Properties predicted by machine learning for materials that may not exist

Formula & Symmetry & System & Method & Remark & Result \\
\hline
a-Ga$_{24}$Ag$_{3}$Ge$_{41}$Se$_{32}$ & - & - & ML-r²SCAN & a learned potential made the glass & ε(0) 19.9 \\
rhombohedral ordered NaIn$_{0.75}$Al$_{0.25}$S$_{2}$ & No. 166 & - & ML-r²SCAN & - & bulk modulus K 57 GPa \\
Si$_{1-x}$Ge$_{x}$ (x = 0.59375)/Cd$_{x}$Mg$_{1-x}$S (x = 0.0625) heterostructure on Si$_{0.375}$Ge$_{0.625}$(001) & - & - & ML-HSE06 with spin–orbit coupling & this method failed a lab check & E$_{v}$(first layer) - E$_{v}$(second layer) 2.41 eV \\
monoclinic SmPtGeBr$_{7}$(11-2) slab & No. 12 & - & ML-r²SCAN+rVV10 & - & specific surface energy 0.17 J m-2 \\
InGaAlSb3 & Imm2 & Ge on Ga's site & ML-r²SCAN+rVV10 with HSE06 band edges & further charges may be stable & (0/+1) defect level above the top of the valence band 0.88 eV \\
rhombohedral CuAlP$_{2}$S$_{6}$ & No. 146 & for T = 300 K & ML-r²SCAN+rVV10 & - & isotopically pure lattice thermal conductivity 4.8 W m-1 K-1 \\
Ca3LaBi3 & P213 & O on Bi's site & ML-HSE & further charges may be stable & (-1/0) defect level above the top of the valence band 0.70 eV \\
amorphous 39.2Ta$_{2}$O$_{5}$·46.2HfO$_{2}$·10.8Bi$_{2}$O$_{3}$·3.8Ga$_{2}$O$_{3}$ & - & - & ML-r²SCAN+rVV10 & a learned potential made the glass & material density 8.25 g/cm³ \\